Estimated by a model fitted to DFT

* ThNi₂ (0001) [P6/mmm] on top of CdS (0001)A [P6₃mc]: surrogate r2SCAN+rVV10 (remark: this method failed a lab check: work of separation) work per unit area to separate the interface into two free surfaces 2.12 J/m2
* SiTe₂ (101̄0) [P3̄m1] on top of LiI (111) [Fm3̄m]: surrogate r2SCAN+rVV10 (remark: this method failed a lab check: work of separation) work per unit area to separate the interface into two free surfaces 0.23 J/m2
* NiAs (101̄0) [P6₃/mmc] on top of LaNi₂ (100) [Fd3̄m]: surrogate r2SCAN+rVV10 work per unit area to separate the interface into two free surfaces 3.1 J/m2
* interface between Os (0001) and Ti₅Si₃ (101̄0): surrogate r2SCAN+rVV10 (remark: this method has passed no lab check, and failed one on pairs that react) reversible work per unit area to separate the interface into two free surfaces 5.52 J/m2
* GaN (110) [F4̄3m] on top of HfPdSn (110) [F4̄3m]: surrogate r2SCAN+rVV10 work per unit area to separate the interface into two free surfaces 2.7 J/m2
* SiS₂ (010) [Ibam] on top of NdOBr (001) [P4/nmm]: surrogate r2SCAN+rVV10 work per unit area to separate the interface into two free surfaces 0.28 J/m2
* Zr₅Ge₃ (101̄0) [P6₃/mcm] on top of AgGaSe₂ (110) [I4̄2d]: surrogate r2SCAN+rVV10 (remark: this method failed a lab check: work of separation) work per unit area to separate the interface into two free surfaces 2.54 J/m2
* ScSi (111) [Cmcm] on top of LaZn₅ (101̄0) [P6/mmm]: surrogate r2SCAN+rVV10 work per unit area to separate the interface into two free surfaces 2.08 J/m2
* P4/mmm NbIr(110) on Fm-3m Pb(100): surrogate r2SCAN+rVV10 work per unit area to separate the interface into two free surfaces 2.43 J/m2
* Zr₂Si (211) [I4/mcm] on top of TaMoN (001) [P4/nmm]: surrogate r2SCAN+rVV10 work per unit area to separate the interface into two free surfaces 2.58 J/m2
* Cmce Ba2PdF6(100) on F-43m TiPtGe(100): surrogate r2SCAN+rVV10 work per unit area to separate the interface into two free surfaces 1.85 J/m2
* Ru (0001) [P6₃/mmc] on top of Ti₂GaC (0001) [P6₃/mmc]: surrogate r2SCAN+rVV10 work per unit area to separate the interface into two free surfaces 5.63 J/m2